Predictions of a model fitted to DFT for real and hypothetical materials (not simulated directly)

Task: estimate the ML-HSE06+SOC result for MgS1−xTex (x = 0.375)/In0.625Ga0.375As0.5625P0.4375 on a (001) MgSe substrate (remark: this method failed a lab check).
Answer: valence band lineup (MgS0.625Te0.375 measured from In0.625Ga0.375As0.5625P0.4375) -0.8 eV

Task: estimate the ML-HSE06+SOC result for In0.125Ga0.875As/Al0.6875Ga0.3125As on GaP(001) (remark: this method failed a lab check).
Answer: valence band lineup (In0.125Ga0.875As measured from Al0.6875Ga0.3125As) 0.5 eV

Q: What does ML-HSE06+SOC give for In0.0625Al0.125Ga0.8125As/In0.125Al0.3125Ga0.5625As0.75P0.25 on a (001) AlP0.75Sb0.25 substrate (remark: this method failed a lab check)?
A: The valence band lineup (In0.0625Al0.125Ga0.8125As measured from In0.125Al0.3125Ga0.5625As0.75P0.25) is 0.2 eV.

Task: estimate the ML-HSE06+SOC result for Hg0.25Zn0.75Se0.625Te0.375/In0.5Al0.5P0.3125Sb0.6875 on InAs(110) (remark: this method failed a lab check).
Answer: valence band lineup (Hg0.25Zn0.75Se0.625Te0.375 measured from In0.5Al0.5P0.3125Sb0.6875) -0.5 eV

Task: estimate the ML-HSE06+SOC result for CdSe1−xTex (x = 0.0625)/MgSe on a (001) Zn0.25Cd0.75Se substrate (remark: this method failed a lab check).
Answer: valence band lineup (CdSe0.9375Te0.0625 measured from MgSe) 1.0 eV

Q: What does ML-HSE06+SOC give for In0.1875Al0.8125As0.8125Sb0.1875/InxAl1−xAs (x = 0.125) on a (110) Al0.8125Ga0.1875As substrate (remark: this method failed a lab check)?
A: The valence band lineup (In0.1875Al0.8125As0.8125Sb0.1875 measured from In0.125Al0.875As) is 0.4 eV.

Task: estimate the ML-HSE06+SOC result for In0.1875Al0.6875Ga0.125P/AlxGa1−xAs (x = 0.6875) on a (001) InAs0.0625P0.9375 substrate (remark: this method failed a lab check).
Answer: valence band lineup (In0.1875Al0.6875Ga0.125P measured from Al0.6875Ga0.3125As) -0.3 eV

Q: What does ML-HSE06+SOC give for InxAl1−xSb (x = 0.9375)/InxGa1−xSb (x = 0.875) on a (001) GaSb substrate (remark: this method failed a lab check)?
A: The valence band lineup (In0.9375Al0.0625Sb measured from In0.875Ga0.125Sb) is 0.0 eV.

Q: What does ML-HSE06+SOC give for GaAs0.1875Sb0.8125/In0.25Al0.75As on Al0.0625Ga0.9375As(001) (remark: this method failed a lab check)?
A: The valence band lineup (GaAs0.1875Sb0.8125 measured from In0.25Al0.75As) is 1.3 eV.

Q: What does ML-HSE06+SOC give for HgxCd1−xTe (x = 0.1875)/Hg0.125Zn0.375Cd0.5Te on a (001) ZnTe substrate (remark: this method failed a lab check)?
A: The valence band lineup (Hg0.1875Cd0.8125Te measured from Hg0.125Zn0.375Cd0.5Te) is 0.1 eV.

Task: estimate the ML-HSE06+SOC result for CdSe/MgSe0.75Te0.25 on CdSe0.875Te0.125(001) (remark: this method failed a lab check).
Answer: valence band lineup (CdSe measured from MgSe0.75Te0.25) 0.2 eV

Q: What does ML-HSE06+SOC give for InxAl1−xAs (x = 0.625)/In0.25Al0.75As0.5625Sb0.4375 on a (001) GaSb substrate (remark: this method failed a lab check)?
A: The valence band lineup (In0.625Al0.375As measured from In0.25Al0.75As0.5625Sb0.4375) is -0.1 eV.

Q: What does ML-HSE06+SOC give for ZnSe/ZnS1−xTex (x = 0.5625) on a (001) ZnSe substrate (remark: this method failed a lab check)?
A: The valence band lineup (ZnSe measured from ZnS0.4375Te0.5625) is -0.7 eV.

Q: What does ML-HSE06+SOC give for AlxGa1−xN (x = 0.8125)/In0.125Al0.1875Ga0.6875N on a (0001) GaN substrate (remark: this method failed a lab check)?
A: The valence band lineup (Al0.8125Ga0.1875N measured from In0.125Al0.1875Ga0.6875N) is -0.5 eV.

Q: What does ML-HSE06+SOC give for Si1−xGex (x = 0.90625)/Zn0.5Mg0.5S0.875Te0.125 on a (001) GaAs0.4375P0.5625 substrate (remark: this method failed a lab check)?
A: The valence band lineup (Si0.09375Ge0.90625 measured from Zn0.5Mg0.5S0.875Te0.125) is 2.0 eV.

Task: estimate the ML-HSE06+SOC result for In0.3125Al0.6875P/In0.1875Al0.8125As0.9375P0.0625 on AlAs0.75Sb0.25(001) (remark: this method failed a lab check).
Answer: valence band lineup (In0.3125Al0.6875P measured from In0.1875Al0.8125As0.9375P0.0625) -0.2 eV

Task: estimate the ML-HSE06+SOC result for InAs/Hg0.5Mg0.5S0.25Se0.4375Te0.3125 on a (001) GaSb substrate (remark: this method failed a lab check).
Answer: valence band lineup (InAs measured from Hg0.5Mg0.5S0.25Se0.4375Te0.3125) 0.5 eV

Q: What does ML-HSE06+SOC give for In0.375Al0.125Ga0.5P/Zn0.375Mg0.625S0.5625Te0.4375 on GaAs(001) (remark: this method failed a lab check)?
A: The valence band lineup (In0.375Al0.125Ga0.5P measured from Zn0.375Mg0.625S0.5625Te0.4375) is 0.1 eV.

Q: What does ML-HSE06+SOC give for AlxGa1−xN (x = 0.25)/InxAl1−xN (x = 0.125) on a (0001) Cd0.25Zn0.75O substrate (remark: this method failed a lab check)?
A: The valence band lineup (Al0.25Ga0.75N measured from In0.125Al0.875N) is 0.3 eV.

Task: estimate the ML-HSE06+SOC result for Si1−xGex (x = 0.625)/Hg0.125Zn0.875S0.0625Se0.9375 on a (110) GaAs substrate (remark: this method failed a lab check).
Answer: valence band lineup (Si0.375Ge0.625 measured from Hg0.125Zn0.875S0.0625Se0.9375) 1.1 eV

Task: estimate the ML-HSE06+SOC result for InxGa1−xSb (x = 0.125)/GaAs1−xPx (x = 0.25) on a (001) GaAs substrate (remark: this method failed a lab check).
Answer: valence band lineup (In0.125Ga0.875Sb measured from GaAs0.75P0.25) 1.3 eV

Q: What does ML-HSE06+SOC give for ZnTe/Hg0.375Cd0.625S0.6875Te0.3125 on a (001) GaSb substrate (remark: this method failed a lab check)?
A: The valence band lineup (ZnTe measured from Hg0.375Cd0.625S0.6875Te0.3125) is 0.4 eV.

Q: What does ML-HSE06+SOC give for GaAs/GaAs1−xPx (x = 0.125) on a (001) Al0.625Ga0.375As substrate (remark: this method failed a lab check)?
A: The valence band lineup (GaAs measured from GaAs0.875P0.125) is 0.0 eV.

Task: estimate the ML-HSE06+SOC result for In0.3125Al0.4375Ga0.25As0.8125Sb0.1875/Al0.0625Ga0.9375As0.125Sb0.875 on a (001) AlP0.25Sb0.75 substrate (remark: this method failed a lab check).
Answer: valence band lineup (In0.3125Al0.4375Ga0.25As0.8125Sb0.1875 measured from Al0.0625Ga0.9375As0.125Sb0.875) -0.6 eV

Q: What does ML-HSE06+SOC give for In0.125Al0.875As0.375P0.625/Hg0.375Zn0.625S0.5Se0.5 on a (001) GaAs substrate (remark: this method failed a lab check)?
A: The valence band lineup (In0.125Al0.875As0.375P0.625 measured from Hg0.375Zn0.625S0.5Se0.5) is 0.2 eV.

Q: What does ML-HSE06+SOC give for GaAs1−xPx (x = 0.375)/Al0.5Ga0.5As0.5625P0.25Sb0.1875 on a (110) InP substrate (remark: this method failed a lab check)?
A: The valence band lineup (GaAs0.625P0.375 measured from Al0.5Ga0.5As0.5625P0.25Sb0.1875) is 0.1 eV.

Task: estimate the ML-HSE06+SOC result for AlAs/In0.0625Al0.5Ga0.4375As on a (001) GaAs substrate (remark: this method failed a lab check).
Answer: valence band lineup (AlAs measured from In0.0625Al0.5Ga0.4375As) -0.3 eV

Q: What does ML-HSE06+SOC give for In0.4375Ga0.5625As0.1875P0.8125/In0.0625Ga0.9375As0.75P0.25 on GaP(110) (remark: this method failed a lab check)?
A: The valence band lineup (In0.4375Ga0.5625As0.1875P0.8125 measured from In0.0625Ga0.9375As0.75P0.25) is -0.2 eV.

Task: estimate the ML-HSE06+SOC result for CdS0.375Se0.5625Te0.0625/In0.375Ga0.625As0.5625Sb0.4375 on a (110) GaSb substrate (remark: this method failed a lab check).
Answer: valence band lineup (CdS0.375Se0.5625Te0.0625 measured from In0.375Ga0.625As0.5625Sb0.4375) -1.2 eV

Q: What does ML-HSE06+SOC give for ZnS0.625Se0.125Te0.25/InxAl1−xAs (x = 0.8125) on a (001) GaAs substrate (remark: this method failed a lab check)?
A: The valence band lineup (ZnS0.625Se0.125Te0.25 measured from In0.8125Al0.1875As) is -0.8 eV.

Q: What does ML-HSE06+SOC give for AlAs1−xSbx (x = 0.8125)/MgSe1−xTex (x = 0.0625) on a (001) InP0.5625Sb0.4375 substrate (remark: this method failed a lab check)?
A: The valence band lineup (AlAs0.1875Sb0.8125 measured from MgSe0.9375Te0.0625) is 1.8 eV.

Q: What does ML-HSE06+SOC give for Si0.375Ge0.53125Sn0.09375/GaAs on a (001) Si0.5Ge0.5 substrate (remark: this method failed a lab check)?
A: The valence band lineup (Si0.375Ge0.53125Sn0.09375 measured from GaAs) is 0.4 eV.